Calculated results with some random noise added

At the approximate HSE level, the v_O–Mg_Hf complex in o-hafnium(IV) oxide (Pca2₁, orthorhombic) shows a transition level below conduction band (0/-1) of 1.38 eV.
According to approximate HSE, the Ti_Ga–Li_Ga complex in beta-gallium sesquioxide has a transition level below conduction band (+1/0) of 3.25 eV.